Values estimated by a neural network for known or invented materials (not first-principles results):

We ran ML-r²SCAN and r²SCAN+rVV10 on Hg3 Rb2 Se5 Te1 (P2₁/m) and found that its optical polarizability is 52.6 Å³ per formula unit.

When Se2 Sr3 Te2 V1 (Cmm2) is calculated with ML-r2SCAN, the optical polarizability is 35.6 Å³ per formula unit.

We ran ML-HSE06 on Ca1 O7 P2 Y2 (R32) and found that its optical polarizability is 18.3 Å³ per formula unit.

When Ca1 Ga4 Te7 (P-3m1) is calculated with ML-r²SCAN and r²SCAN+rVV10, the optical polarizability is 68 Å³ per formula unit.

We ran ML-r2SCAN on Mg6 N10 Sr1 Zr4 (P2₁) and found that its optical polarizability is 38.9 Å³ per formula unit.

We ran ML-r²SCAN and r²SCAN+rVV10 on Mg1 Se1 (P6₃mc) and found that its optical polarizability is 6.63 Å³ per formula unit.

When Er1 O8 Rb3 V2 (P-1) is calculated with ML-HSE06, the optical polarizability is 23.4 Å³ per formula unit.

When Am1 Gd3 O2 S4 (C2/c) is calculated with ML-HSE06, the optical polarizability is 30.3 Å³ per formula unit.

We ran ML-r2SCAN on As1 In1 O3 (C2/m) and found that its optical polarizability is 8.6 Å³ per formula unit.

We ran ML-PBEsol+U on Cu3 O5 Y1 (P2₁/c) and found that its optical polarizability is 18.9 Å³ per formula unit.

We ran ML-HSE06 on Ca2 Cd1 F24 Ga6 (I422) and found that its optical polarizability is 26.6 Å³ per formula unit.

We ran ML-HSE06 on B4 Lu2 O9 (C2) and found that its optical polarizability is 14.8 Å³ per formula unit.

When Ca1 Cu1 Po2 Se1 Y1 (P-1) is calculated with ML-r²SCAN and r²SCAN+rVV10, the optical polarizability is 30.3 Å³ per formula unit.

We ran ML-HSE06 on O1 S1 Th1 (P4/nmm) and found that its optical polarizability is 8.0 Å³ per formula unit.

When Ag2 Ca1 O4 Zr1 (I-42m) is calculated with ML-r2SCAN, the optical polarizability is 15.9 Å³ per formula unit.

We ran ML-r2SCAN on Tb2ZnS4 (Pnma) and found that its optical polarizability is 24.1 Å³ per formula unit.

When Al1 F10 Na2 Sc1 Sr1 (P4/mmm) is calculated with ML-HSE06, the optical polarizability is 11.3 Å³ per formula unit.

We ran ML-HSE06 on Hg2 P4 Si1 Sn1 (I-4) and found that its optical polarizability is 34.6 Å³ per formula unit.

When As1 F1 Sr1 Zn1 (P4/nmm) is calculated with ML-r2SCAN, the optical polarizability is 11.9 Å³ per formula unit.

When Rb₂C₃O₃N₃H (Cmcm) is calculated with ML-r2SCAN, the optical polarizability is 14.3 Å³ per formula unit.

We ran ML-HSE06 on LaCd3As3 (Ama2) and found that its optical polarizability is 34.7 Å³ per formula unit.

When MgBaTe2 (P-4m2) is calculated with ML-r²SCAN and r²SCAN+rVV10, the optical polarizability is 21.2 Å³ per formula unit.

When Cd3 La4 O12 Sm2 (Fd-3m) is calculated with ML-r2SCAN, the optical polarizability is 41.1 Å³ per formula unit.

We ran ML-HSE06 on O3 Sc1 Tm1 (P6₃/mmc) and found that its optical polarizability is 7.4 Å³ per formula unit.

When F6 Sr1 Zn1 (R-3) is calculated with ML-HSE06, the optical polarizability is 10.4 Å³ per formula unit.

When F6 Fe1 Lu1 (P-1) is calculated with ML-r²SCAN+U and HSE06, the optical polarizability is 8.1 Å³ per formula unit.

We ran ML-r²SCAN and PBEsol+U on O4 Re1 Tl1 (I4₁/amd) and found that its optical polarizability is 12.7 Å³ per formula unit.

We ran ML-HSE06 on SrEr2Te2Se2 (P-1) and found that its optical polarizability is 34.2 Å³ per formula unit.

We ran ML-HSE06 on Ga1 Na1 O7 P2 (C2) and found that its optical polarizability is 10.5 Å³ per formula unit.

When Cs5 F4 K5 O8 V2 (Amm2) is calculated with ML-r2SCAN, the optical polarizability is 40.9 Å³ per formula unit.

We ran ML-HSE06 on Cu1 F10 Hg7 P3 S9 (P-1) and found that its optical polarizability is 58.3 Å³ per formula unit.

When Bi5 Ca2 Ga7 Nb12 O50 (P321) is calculated with ML-r2SCAN, the optical polarizability is 64.9 Å³ per formula unit.